A fitted model's guesses for real and hypothetical materials (not simulated directly).

| crystal | space group | functional | Young's modulus [GPa] |
|---|---|---|---|
| Pr₃Co₃Ga | Cmcm, No. 63 | ML-PBEsol | 56 |
| Ag₂Fe₃Al₃ | Cmc2₁, No. 36 | ML-r²SCAN | 126 |